# Values estimated by a neural network for known or invented materials (not calculations)

- Si$_{15}$As$_{11}$ [P2/m]: ML-r²SCAN gap to the next-higher conduction band 0.02 eV
- Co3Ga [P63/mmc]: ML-r²SCAN V/N 11.4 Å³/atom
- BaIr$_{2}$GeAs [I4mm]: ML-r²SCAN energy of cohesion 5.33 eV per atom
- SrNb$_{3}$S$_{6}$ [P6$_{3}$/mcm]: ML-r²SCAN Debye characteristic temperature 361 K